A fitted model's guesses for real and hypothetical materials

the Zr16Ta4Si15Te22(113) surface (P-4m2, No. 115) was studied in ML-r2SCAN+rVV10, where its surface energy equals 0.86 J/m². ordered Hf0.5Ti0.5Mn (Fm-3m, No. 225) was studied in ML-DFT-r2SCAN, where its predicted band gap equals 0.00 eV. Within ML-r2SCAN+rVV10, Se54Sb35Ge11 glass (remark: a learned potential made the glass) is found to have a Young's modulus of 20.3 GPa. the CaCuFe4(010) surface (Cmcm, No. 63) was studied in ML-r2SCAN+rVV10, where its surface energy equals 1.50 J/m². Within ML-r2SCAN+rVV10, P2S5 (Fdd2, No. 43) (remark: without LO-TO splitting) is found to have a top optical phonon of 665 cm⁻¹. Hf2AuGa3 (Cm, No. 8) was studied in ML-DFT-r2SCAN, where its energy of formation equals -0.48 eV per atom. An oxygen interstitial in Sr4AgAuO6 (Cmcm, No. 63) (at the allowed chemical potentials that minimize its formation energy) was studied in ML-r2SCAN with HSE06 band edges (remark: further charges may be stable), where its formation energy with Fermi level in mid gap equals 1.21 eV. the Mg8Hg3TcTe12(11-1) surface (P1, No. 1) was studied in ML-r2SCAN+rVV10, where its ionization potential equals 5.45 eV.